# Learned estimates of DFT results for real and hypothetical materials

Calculations on Bi4Pt2Sr3 in C2/m with ML-r2SCAN+rVV10 yield a L* of 74.0.
Calculations on YLa6Se8 in Fm-3m with ML-r2SCAN+rVV10 yield a L* of 40.9.
With ML-DFT (r2SCAN), we obtain for Y2Mg12Ag5 in R-3m a L* of 82.6.
Calculations on Ir2VScCa in I-4m2 with ML-DFT (r2SCAN) yield a L* of 73.3.
With ML-DFT (r2SCAN), we obtain for La2Al11V4Ge4Au in P-42m a L* of 77.1.
Calculations on TbTiTaN4 in Cmc21 with ML-DFT (r2SCAN) yield a L* of 63.7.
Calculations on BiZr2 in I4/mmm with ML-DFT (r2SCAN) yield a L* of 75.6.
With ML-DFT (r2SCAN), we obtain for Sc4Ge5Si2 in P2/m a L* of 80.3.
Calculations on C2ScPd9 in P4/mmm with ML-DFT (r2SCAN) yield a L* of 79.5.
Calculations on Y2Ru2Si in C2/c with ML-DFT (r2SCAN) yield a L* of 78.2.
Calculations on Ga5LaSm4 in P4/mmm with ML-DFT (r2SCAN) yield a L* of 82.8.
Calculations on Ga5Ir3La2 in Ibam with ML-DFT (r2SCAN) yield a L* of 73.1.
With ML-DFT (r2SCAN), we obtain for Ga7Li3 in R-3m a L* of 88.2.
With ML-DFT (r2SCAN), we obtain for La4Y2MgIn4 in P-3 a L* of 80.8.
Calculations on YPt9Ga2 in C2 with ML-DFT (r2SCAN) yield a L* of 80.9.
Calculations on BiNiMg2 in P2_1/m with ML-DFT (r2SCAN) yield a L* of 78.3.
Calculations on ScHfIrGa in P4mm with ML-DFT (r2SCAN) yield a L* of 77.6.
Calculations on PtZr3C in Cmcm with ML-DFT (r2SCAN) yield a L* of 77.5.
Calculations on AlPd3La3 in Cmcm with ML-DFT (r2SCAN) yield a L* of 80.0.
Calculations on Cu3Co in Imm2 with ML-DFT (r2SCAN) yield a L* of 85.0.
Calculations on Fe3GaSi2 in P-3m1 with ML-DFT (r2SCAN) yield a L* of 74.4.
Calculations on Co3TmP2 in Pmmn with ML-DFT (r2SCAN) yield a L* of 75.2.
Calculations on V5Y4Rh in P4/mmm with ML-DFT (r2SCAN) yield a L* of 76.4.
Calculations on Be3Pd2Fe in P4/mmm with ML-DFT (r2SCAN) yield a L* of 79.6.
With ML-DFT (r2SCAN), we obtain for Sn2Pd3PtY3 in P-62m a L* of 72.5.
With ML-DFT (r2SCAN), we obtain for Sn3Ni2Sr3 in C2/m a L* of 75.7.
With ML-DFT (r2SCAN), we obtain for Ni3Hf4As8 in P-4m2 a L* of 79.2.
Calculations on La2Ir3PtZr4 in P-4m2 with ML-DFT (r2SCAN) yield a L* of 74.1.
With ML-DFT (r2SCAN), we obtain for Sn5Au7 in P-1 a L* of 89.7.
With ML-DFT (r2SCAN), we obtain for ZnPd5Zr2Si2 in P4/mbm a L* of 77.6.
With ML-DFT (r2SCAN), we obtain for Y4Mg3Co2 in P2/m a L* of 78.8.
Calculations on PtIr3Ti2Si4 in P-4m2 with ML-DFT (r2SCAN) yield a L* of 76.7.